Estimates for ideal, clean interfaces

We ran ML-r2SCAN+rVV10 on a ZrRh3(111)/V2AlC(0001) junction and found that its W_sep is 5.78 J m-2.